Surrogate-model predictions

Formula, Symmetry, System, Theory, Remark, Result
monoclinic HfO2, P21/c, Re on Hf's site next to interstitial N, ML-HSE06, -, complex binding energy for total charge -2 1.38 eV
silicon, -, complex of a F atom at an interstitial site and a Si interstitial, surrogate HSE06, shallow levels aren't counted, transition level for +1/-1 relative to the VBM 0.96 eV